Estimated by a model fitted to DFT

crystal	theory	remark	ideal work of separation [J/m2]
Fm-3m Ni(110) on P-3m1 TiTe2(0001)	estimated r2SCAN+rVV10	-	1.73
P-4m2 AlGaAs2 (112) [zincblende (110)] with a Pmmn RuB2 (110) overlayer	estimated r2SCAN+rVV10	this method failed a lab check: work of separation	2.08
Al(001) on Sr-ended SrVO3(001) (cubic perovskite structure)	estimated r2SCAN+rVV10	this method has passed no lab check, and failed one on pairs that react	0.77
Im-3m V (110) with a Pm-3m MgPd (111) overlayer	estimated r2SCAN+rVV10	-	3.51
Fddd RuAl2 (001) with a P6_3/mmc Ru (0001) overlayer	estimated r2SCAN+rVV10	this method failed a lab check: work of separation	4.78
Pnma Ca2GeO4 (010) with a Fm-3m DyH2 (110) overlayer	estimated r2SCAN+rVV10	this method failed a lab check: work of separation	1.27
Fm-3m SrF2(110) on P21/c Ca3WO6(001)	estimated r2SCAN+rVV10	-	0.9
Pmmn TaNi3(001) on Fd-3m C(111)	estimated r2SCAN+rVV10	this method failed a lab check: work of separation	5.15
R-3 CaPtF6 (12-32) with a Fm-3m Cu (100) overlayer	estimated r2SCAN+rVV10	this method failed a lab check: work of separation	0.93
Pca2_1 ZrO2 (110) with a Pm-3m ThRh3 (110) overlayer	estimated r2SCAN+rVV10	this method failed a lab check: work of separation	1.97
P-3m1 Er2O2Se (0001) with a P6/mmm CoSn (10-10) overlayer	estimated r2SCAN+rVV10	this method failed a lab check: work of separation	1.15
Zn(0001) on NbC(110) (rock salt structure)	estimated r2SCAN+rVV10	this method has passed no lab check, and failed one on pairs that react	2.6
Im-3m W (110) with a Pnma MoGe2 (101) overlayer	estimated r2SCAN+rVV10	-	4.03
F-43m BP (100) with a P4_2/mnm FeF2 (001) overlayer	estimated r2SCAN+rVV10	-	2.76
Pm-3m SrTl (110) with a Pnma Ir2Si (100) overlayer	estimated r2SCAN+rVV10	-	2.94
Fd-3m YIr2 (100) with a P4_2/n Zr3Si (100) overlayer	estimated r2SCAN+rVV10	-	4.45